Estimated by a model fitted to DFT

Calculations on the Sc<sub>Si</sub>-Cl<sub>C</sub> complex in 4H-silicon carbide with ML-HSE06 yield a binding energy (positive if they attract) (Cl_C(+2) + Sc_Si(-1) → Cl_C–Sc_Si(+1)) of 1.81 eV.
Calculations on C on N's site next to interstitial Mn in h-BN (space group P63/mmc) with ML-HSE06 yield a binding energy (positive if they attract) (C_N(0) + Mn_i(+2) → C_N–Mn_i(+2)) of 1.61 eV.
Calculations on the O<sub>i</sub>-Co<sub>i</sub> complex in silicon-I with ML-predicted HSE06 yield a binding energy (positive if they attract) (Co_i(0) + O_i(0) → Co_i–O_i(0)) of 0.39 eV.
With ML-HSE06, we obtain for the Ta<sub>Hf</sub>-P<sub>Hf</sub> complex in ordered Hf<sub>0.5</sub>Zr<sub>0.5</sub>O<sub>2</sub> (space group #7) (compositionally ordered alloy) a binding energy (positive if they attract) (P_Hf(-3) + Ta_Hf(-3) → P_Hf–Ta_Hf(-6)) of -0.55 eV.
With ML-HSE06, we obtain for the Mo<sub>Hf</sub>-Mo<sub>Hf</sub> complex in o-hafnium oxide (space group #29) a binding energy (positive if they attract) (Mo_Hf(+1) + Mo_Hf(+2) → Mo_Hf–Mo_Hf(+3)) of -0.09 eV.
Calculations on K on Ga's site next to Li on Ga's site in zinc-blende GaAs (space group F-43m) with ML-estimated HSE06 yield a binding energy (positive if they attract) (between neutral defects) of 1.13 eV.
Calculations on the Li<sub>i</sub>-Mg<sub>C</sub> complex in C (carbon) (space group #227) with estimated HSE06 yield a binding energy (positive if they attract) (Mg_C(-1) + Li_i(+1) → Mg_C–Li_i(0)) of 3.44 eV.
Calculations on the Ni<sub>i</sub>-La<sub>Ga</sub> complex in hexagonal gallium nitride with estimated HSE06 yield a binding energy (positive if they attract) (Fermi level at the conduction band's bottom) of 0.24 eV.
Calculations on the Sn<sub>Al</sub>-C<sub>O</sub> complex in theta-alumina with ML-predicted HSE06 yield a binding energy (positive if they attract) (C_O(0) + Sn_Al(+1) → C_O–Sn_Al(+1)) of 0.69 eV.
With ML-HSE06, we obtain for the La<sub>Si</sub>-B<sub>Si</sub> complex in zinc-blende Si<sub>0.5</sub>Ge<sub>0.5</sub> (compositionally ordered alloy) a binding energy (positive if they attract) (B_Si(-1) + La_Si(-1) → B_Si–La_Si(-2)) of 0.03 eV.
Calculations on the Zr<sub>Al</sub>-As<sub>N</sub> complex in wurtzite aluminum nitride with ML-predicted HSE06 yield a binding energy (positive if they attract) (As_N(+3) + Zr_Al(+1) → As_N–Zr_Al(+4)) of -0.91 eV.
Calculations on interstitial Co next to interstitial K in diamond-cubic Ge (space group Fd-3m) with ML-predicted HSE06 yield a binding energy (positive if they attract) (Fermi level at the valence band's top) of -0.17 eV.
With ML-predicted HSE06, we obtain for the Sn<sub>In</sub>-O<sub>In</sub> complex in bixbyite indium oxide a binding energy (positive if they attract) (O_In(+2) + Sn_In(+1) → O_In–Sn_In(+3)) of -0.26 eV.
With ML-estimated HSE06, we obtain for the Li<sub>i</sub>-Nb<sub>Ga</sub> complex in β-gallium oxide a binding energy (positive if they attract) (between neutral defects) of 0.1 eV.
Calculations on the Mg<sub>In</sub>-Cu<sub>In</sub> complex in cubic indium phosphide (space group #216) with surrogate HSE06 yield a binding energy (positive if they attract) (Cu_In(-1) + Mg_In(-1) → Cu_In–Mg_In(-2)) of -0.16 eV.
Calculations on Cu on Si's site next to Mg on Si's site in HfSiO4 (space group I41/amd) with estimated HSE06 yield a binding energy (positive if they attract) (Cu_Si(+1) + Mg_Si(+1) → Cu_Si–Mg_Si(+2)) of 0.63 eV.
Calculations on the Si<sub>O</sub>-N<sub>O</sub> complex in monoclinic zirconia (space group #14) with ML-HSE06 yield a binding energy (positive if they attract) (between neutral defects) of 2.96 eV.
Calculations on C on Si's site next to interstitial N in α-quartz SiO2 (space group P3221) with estimated HSE06 yield a binding energy (positive if they attract) (Fermi level at the valence band's top) of 1.08 eV.
Calculations on the Ni<sub>i</sub>-P<sub>La</sub> complex in hexagonal lanthanum oxide (space group #164) with ML-estimated HSE06 yield a binding energy (positive if they attract) (P_La(+2) + Ni_i(+1) → P_La–Ni_i(+3)) of 0.55 eV.